Rough figures, taken from calculations and perturbed at random

approximate HSE06 predicts that Al on Ga's site next to interstitial N in wurtzite GaN (P63mc) has an association energy (positive = bound) for (Al_Ga-N_i)^3+ from Al_Ga^0 + N_i^3+ of 0.05 eV.